Rough figures, taken from calculations and perturbed at random

When a silicon-site vacancy complexed with interstitial hydrogen in 3C-CSi in F$\bar{4}$3m is calculated with approximate HSE06 (remark: v_Si–H_i can rearrange into a lower defect; v_Si can rearrange into a lower defect), the binding energy (positive if they attract) (between neutral defects) is 4.94 eV.